| formula | space group | system | method | remark | ionization energy [eV] |
|---|---|---|---|---|---|
| AlCaNaO7Si2 | #35 | (010) surface, from the bulk band edges | ML-DFT-r2SCAN | - | 6.12 |
| BaDy2NiS5 | Immm | (010) surface, from the bulk band edges | ML-DFT-HSE06 | 4f levels left out | 6.33 |
| Co2GeLi2S6 | #12 | (010) surface, from the bulk band edges | ML-DFT-HSE06 | - | 6.57 |
| MgO3Zr | #14 | (110) surface, from the bulk band edges | ML-DFT-HSE06 | - | 7.72 |
| CrMn2O6Sb | #4 | (100) surface, from the bulk band edges | ML-DFT-r2SCAN | - | 4.88 |
| Na2Si(PO4)2 | P-3 | (0001) surface, from the bulk band edges | ML-DFT-HSE06 | - | 6.84 |
| AgCaHgO4Y | #10 | (102) surface, from the bulk band edges | ML-DFT-r2SCAN | - | 5.18 |
| AlRe3O12 | R3c | (0001) surface, from the bulk band edges | ML-DFT-r2SCAN | - | 9.30 |
| Ga3N4Y | #13 | (121) surface, from the bulk band edges | ML-DFT-HSE06 | - | 5.05 |
| O4SeSi | #4 | (001) surface, from the bulk band edges | ML-DFT-HSE06 | - | 8.22 |
| SrC2O5 | C2/c | (011) surface, from the bulk band edges | ML-DFT-HSE06 | - | 8.07 |
| H8O8PtSr2 | #71 | (011) surface, from the bulk band edges | ML-DFT-r2SCAN | - | 5.00 |
| GeO8RuY2 | #5 | (100) surface, from the bulk band edges | ML-DFT-r2SCAN | - | 6.08 |
| BrF7Tl | #62 | (010) surface, from the bulk band edges | ML-DFT-HSE06 | - | 10.13 |
| Ba2F12RhSr2Ti | #156 | (0001) surface, from the bulk band edges | ML-r2SCAN+U+rVV10 | - | 3.96 |
| Ba2N3Pa | #12 | (201) surface, from the bulk band edges | ML-DFT-HSE06 | - | 2.11 |
| O7Sr3Ti2 | #42 | (113) surface, from the bulk band edges | ML-DFT-r2SCAN | - | 5.12 |
| Ca4O9Ru2 | #14 | (11-1) surface, from the bulk band edges | ML-DFT-HSE06 | - | 6.02 |
| Nb2O7Sr2 | #36 | (100) surface, from the bulk band edges | ML-DFT-HSE06 | - | 6.50 |
| AlBa2Se5Tl | #36 | (130) surface, from the bulk band edges | ML-DFT-HSE06 | - | 5.38 |
| Hf2K3LaSe8 | #15 | (010) surface, from the bulk band edges | ML-DFT-HSE06 | - | 4.63 |
| Se3Tl2Zr | #11 | (001) surface, from the bulk band edges | ML-DFT-HSE06 | - | 4.04 |
| BiP3Se9 | #15 | (010) surface, from the bulk band edges | ML-DFT-HSE06 | - | 6.18 |
| OSeSr2 | #111 | (001) surface, from the bulk band edges | ML-DFT-HSE06 | - | 4.66 |